Surrogate-model predictions

ZnS in F-43m, Ba atom at an interstitial site in the +2 charge state, zinc-blende; ML-HSE06; rate-limiting migration barrier 1.12 eV
germanium, +1 state of vacancy-assisted Cu on Ge sites (with V_Ge); surrogate r2SCAN; rate-limiting migration barrier 0.9 eV